{"compound": "amorphous SiO₂/HfO₂ with a mixed-oxide dipole layer (75% Dy, 25% C)", "method": "ML-r2SCAN", "remark": "a learned potential made the glass; this method failed a lab check; the HfO2 is largely crystalline", "threshold shift [V]": -0.38}
{"compound": "amorphous SiO₂/HfO₂ with a mixed-oxide dipole layer (50% Li, 50% Ta)", "method": "ML-r2SCAN", "remark": "a learned potential made the glass; this method failed a lab check; the HfO2 is largely crystalline", "threshold shift [V]": -0.63}
{"compound": "amorphous SiO₂/HfO₂ with a mixed-oxide dipole layer (75% Nd, 25% Sc)", "method": "ML-r2SCAN", "remark": "a learned potential made the glass; this method failed a lab check; the HfO2 is largely crystalline", "threshold shift [V]": -0.49}
{"compound": "amorphous SiO₂/HfO₂ with a mixed-oxide dipole layer (50% Sn, 50% Na)", "method": "ML-r2SCAN", "remark": "a learned potential made the glass; this method failed a lab check; the HfO2 is largely crystalline", "threshold shift [V]": -0.83}
{"compound": "amorphous SiO2/HfO2 with an oxide layer of 75% Tl and 25% Zr", "method": "ML-r2SCAN", "remark": "a learned potential made the glass; this method failed a lab check; the HfO2 is largely crystalline", "threshold shift [V]": -0.98}
{"compound": "amorphous SiO2/HfO2 with an oxide layer of 50% Ce and 50% Sc", "method": "ML-r2SCAN", "remark": "a learned potential made the glass; this method failed a lab check; the HfO2 is largely crystalline", "threshold shift [V]": -0.38}
{"compound": "amorphous SiO₂/HfO₂ with a mixed-oxide dipole layer (50% Nb, 50% Th)", "method": "ML-r2SCAN", "remark": "a learned potential made the glass; this method failed a lab check; the HfO2 is largely crystalline", "threshold shift [V]": -0.22}
{"compound": "amorphous SiO2/HfO2 with an oxide layer of 50% In and 50% U, at 10.9×10¹⁴ cations/cm²", "method": "ML-r2SCAN", "remark": "a learned potential made the glass; this method failed a lab check; the HfO2 is largely crystalline", "threshold shift [V]": -0.13}
{"compound": "amorphous SiO₂/HfO₂ with a mixed-oxide dipole layer (75% Nb, 25% Sc)", "method": "ML-r2SCAN", "remark": "a learned potential made the glass; this method failed a lab check; the HfO2 is largely crystalline", "threshold shift [V]": -0.14}
{"compound": "amorphous SiO2/HfO2 with an oxide layer of 75% V and 25% Y", "method": "ML-r2SCAN", "remark": "a learned potential made the glass; this method failed a lab check; the HfO2 is largely crystalline", "threshold shift [V]": -0.22}
{"compound": "amorphous SiO₂/HfO₂ with a mixed-oxide dipole layer (75% Li, 25% Zr)", "method": "ML-r2SCAN", "remark": "a learned potential made the glass; this method failed a lab check; the HfO2 is largely crystalline", "threshold shift [V]": -0.74}
{"compound": "amorphous SiO2/HfO2 with an oxide layer of 50% Nd and 50% Nb", "method": "ML-r2SCAN", "remark": "a learned potential made the glass; this method failed a lab check; the HfO2 is largely crystalline", "threshold shift [V]": -0.31}
{"compound": "amorphous SiO2/HfO2 with an oxide layer of 75% Sm and 25% La", "method": "ML-r2SCAN", "remark": "a learned potential made the glass; this method failed a lab check; the HfO2 is largely crystalline", "threshold shift [V]": -0.54}
{"compound": "amorphous SiO2/HfO2 with an oxide layer of 75% B and 25% Al", "method": "ML-r2SCAN", "remark": "a learned potential made the glass; this method failed a lab check; the HfO2 is largely crystalline", "threshold shift [V]": -0.11}
{"compound": "amorphous SiO₂/HfO₂ with a mixed-oxide dipole layer (75% Mo, 25% Tl)", "method": "ML-r2SCAN", "remark": "a learned potential made the glass; this method failed a lab check; the HfO2 is largely crystalline", "threshold shift [V]": -0.57}
{"compound": "amorphous SiO2/HfO2 with an oxide layer of 50% Tb and 50% Zr", "method": "ML-r2SCAN", "remark": "a learned potential made the glass; this method failed a lab check; the HfO2 is largely crystalline", "threshold shift [V]": -0.25}
{"compound": "amorphous SiO₂/HfO₂ with a mixed-oxide dipole layer (75% W, 25% Pr)", "method": "ML-r2SCAN", "remark": "a learned potential made the glass; this method failed a lab check; the HfO2 is largely crystalline", "threshold shift [V]": -0.31}
{"compound": "amorphous SiO₂/HfO₂ with a mixed-oxide dipole layer (75% Y, 25% Po)", "method": "ML-r2SCAN", "remark": "a learned potential made the glass; this method failed a lab check; the HfO2 is largely crystalline", "threshold shift [V]": -0.68}
{"compound": "amorphous SiO₂/HfO₂ interface with 3.6×10¹⁴ gallium atoms per cm² added as an oxide layer", "method": "ML-r2SCAN", "remark": "a learned potential made the glass; this method failed a lab check; the HfO2 is largely crystalline", "threshold shift [V]": 0.13}
{"compound": "amorphous SiO₂/HfO₂ with a mixed-oxide dipole layer (50% Na, 50% W)", "method": "ML-r2SCAN", "remark": "a learned potential made the glass; this method failed a lab check; the HfO2 is largely crystalline", "threshold shift [V]": -1.01}
{"compound": "amorphous SiO₂/HfO₂ with a mixed-oxide dipole layer (75% B, 25% Ti)", "method": "ML-r2SCAN", "remark": "a learned potential made the glass; this method failed a lab check; the HfO2 is largely crystalline", "threshold shift [V]": -0.10}
{"compound": "a-SiO₂/a-HfO₂ (Sc oxide layer)", "method": "ML-r2SCAN", "remark": "a learned potential made the glass; this method failed a lab check; the HfO2 is largely crystalline", "threshold shift [V]": -0.12}
{"compound": "amorphous SiO2/HfO2 with an oxide layer of 75% Mg and 25% P", "method": "ML-r2SCAN", "remark": "a learned potential made the glass; this method failed a lab check; the HfO2 is largely crystalline", "threshold shift [V]": -0.31}
{"compound": "amorphous SiO₂/HfO₂ with a mixed-oxide dipole layer (75% Y, 25% Ac)", "method": "ML-r2SCAN", "remark": "a learned potential made the glass; this method failed a lab check; the HfO2 is largely crystalline", "threshold shift [V]": -0.46}